Values estimated by a neural network for materials that may not exist (not first-principles results):

Crystal & Symmetry & Functional & Result \\
\hline
NaVSb2O8 & C2/c & ML-r2SCAN & frequency of the most intense IR-active phonon 626 cm-1 \\
AlCaS & I4/mmm & ML-r2SCAN & cohesive energy Ec 4.18 eV/atom \\